Surrogate-model predictions

formula	functional	remark	work of separation [J/m²]
I41/amd TbVO4(110) deposited on Fm-3m KCl(100)	ML-predicted r²SCAN+rVV10	-	0.3
Pnma NiSi(001) on R-3m SrNiF6(11-20)	ML-predicted r²SCAN+rVV10	this method failed a lab check: work of separation	3.2
Im-3m Fe(100) on I41/amd Mg2NF(001)	ML-predicted r²SCAN+rVV10	this method failed a lab check: work of separation	2.3
Pnma HfSi(210) deposited on Fm-3m ZrN(100)	ML-predicted r²SCAN+rVV10	-	1.7
Fm-3m TaN(100) deposited on R-3 TiNb3O6(10-11)	ML-predicted r²SCAN+rVV10	this method failed a lab check: work of separation	1.6
Pnma PdSi(101) deposited on Pm-3m LaSn3(100)	ML-predicted r²SCAN+rVV10	-	2
Rh(001) deposited on Y2SiO5(001)	ML-predicted r²SCAN+rVV10	this method failed a lab check: a work of adhesion's change between two substrates	1.3
Im-3m Ta(100) deposited on Cmcm Pd3S(111)	ML-predicted r²SCAN+rVV10	-	5.2
I4/mmm WSi2(101) deposited on Pnma YF3(010)	ML-predicted r²SCAN+rVV10	this method failed a lab check: work of separation	0.3
Fm-3m Ag(110) on P21 HfZrO4(001) [ferroelectric hafnia (100)]	ML-predicted r²SCAN+rVV10	this method failed a lab check: work of separation	0.8
Fm-3m SnTe(110) on Pnma YAlO3(001)	ML-predicted r²SCAN+rVV10	-	0.6
P-6m2 TaN(10-10) deposited on F-43m CuBr(100)	ML-predicted r²SCAN+rVV10	this method failed a lab check: work of separation	0.7
Fddd TiSi2(001) on Pm-3m ScPd3(111)	ML-predicted r²SCAN+rVV10	-	3.7
P63/mmc Hf(10-10) deposited on Fm-3m Xe(100)	ML-predicted r²SCAN+rVV10	this method failed a lab check: work of separation	0.2
Pm-3m CuAu3(111) deposited on Fm-3m CaSe(100)	ML-predicted r²SCAN+rVV10	this method failed a lab check: work of separation	0.9
I4/mcm Ta2Ni(110) on P63/mmc Ti(10-10)	ML-predicted r²SCAN+rVV10	-	5.3
P6322 Ni3N(0001) on P4/nmm LaCuOSe(100)	ML-predicted r²SCAN+rVV10	this method failed a lab check: work of separation	1.8
Pnma LaGaO3(100) on R-3m Sr3V2O8(01-12)	ML-predicted r²SCAN+rVV10	-	1.5
I4/mmm TaNi2(001) deposited on C2/m Ta2Te3(20-1)	ML-predicted r²SCAN+rVV10	-	1.5
Fd-3m LaPt2(100) deposited on Cmcm LaRh(010)	ML-predicted r²SCAN+rVV10	-	2
Fm-3m Pd(110) deposited on P42/mmc PtS(101)	ML-predicted r²SCAN+rVV10	this method failed a lab check: work of separation	2.2
P63/mcm Zr5Si3(0001) deposited on I222 Ag2BaSnS4(100)	ML-predicted r²SCAN+rVV10	this method failed a lab check: work of separation	2.5
I4/mmm In(110) on P63/mmc Pm(0001)	ML-predicted r²SCAN+rVV10	-	2.1
Fd-3m NdPt2(110) deposited on Pm-3m LaSn3(110)	ML-predicted r²SCAN+rVV10	-	2.6
Fd-3m LiZn(111) on Pmmn Cu3Sn(100)	ML-predicted r²SCAN+rVV10	-	1.6
P6/mmm TiB2(10-12) deposited on P42/mnm V8N(110)	ML-predicted r²SCAN+rVV10	-	6.5
Cmcm ZrSi2(010) deposited on Fd-3m Si(110)	ML-predicted r²SCAN+rVV10	this method failed a lab check: work of separation	2.9
Co(0001) deposited on TaSi2(11−21)	ML-predicted r²SCAN+rVV10	this method has passed no lab check, and failed one on pairs that react	4.2
I4/mcm Nb5Si3(100) deposited on I4/mcm Mo5Si3(100)	ML-predicted r²SCAN+rVV10	-	5.9
I4/m Nb5Te4(100) deposited on F-43m YNiSb(110)	ML-predicted r²SCAN+rVV10	this method failed a lab check: work of separation	1
Ce(111) deposited on B-terminated ScB2(0001)	ML-predicted r²SCAN+rVV10	this method has passed no lab check, and failed one on pairs that react	5.7
Fm-3m NbN(100) deposited on C2/c SrGa4O7(001)	ML-predicted r²SCAN+rVV10	this method failed a lab check: work of separation	1.8